triclinic C8H17ClF2N3O2P [P-1] / ML-r²SCAN / hole effective mass mp*: 16.3 mₑ